Within ML-r²SCAN+rVV10, the (20-1) surface of HfSe2I2 in C2/m is found to have a surface energy σ of 0.15 J m-2.
Within ML-r²SCAN+rVV10, the (130) surface of Ba3Bi2O in Cmcm is found to have a surface energy σ of 0.55 J m-2.